Learned estimates of DFT results for known or invented materials.

## LaZn5/diamond(111) interface
ML-r²SCAN with HSE06 band edges results
remark: this method failed a lab check
hole barrier: 1.27 eV

## TiIr on Ga2AsSb(001)
ML-r²SCAN with HSE06 band edges results
remark: this method failed a lab check
hole barrier: 0.35 eV

## Pt3In on CdSe(10-10)
ML-r²SCAN with HSE06 band edges results
remark: this method failed a lab check
hole barrier: 1.33 eV

## V3Rh/SiGe(110) interface
ML-r²SCAN with HSE06 band edges results
remark: this method failed a lab check
hole barrier: 0.33 eV

## HfRh3/Ga2AsP(001) interface
ML-r²SCAN with HSE06 band edges results
remark: this method failed a lab check
hole barrier: 0.78 eV

## YNi/6H-SiC(000-1) interface
ML-r²SCAN with HSE06 band edges results
remark: this method failed a lab check
hole barrier: 1.32 eV

## CoGa3/GaAs(110) interface
ML-r²SCAN with HSE06 band edges results
remark: this method failed a lab check
hole barrier: 0.57 eV

## ZrGa2/Si(001) interface, with segregated Zr
ML-r²SCAN with HSE06 band edges results
remark: this method failed a lab check
hole barrier: 0.85 eV

## Fe3Si on Ge(111)
ML-r²SCAN with HSE06 band edges results
remark: this method failed a lab check
hole barrier: 0.11 eV

## ScH2/InAlAs2(001) interface
ML-r²SCAN with HSE06 band edges results
remark: this method failed a lab check
hole barrier: 1.04 eV

## CoGa3/InP(001) interface
ML-r²SCAN with HSE06 band edges results
remark: this method failed a lab check
hole barrier: 1.03 eV

## LaC2/AlGaN2(10-10) interface
ML-r²SCAN with HSE06 band edges results
remark: this method failed a lab check
hole barrier: 2.55 eV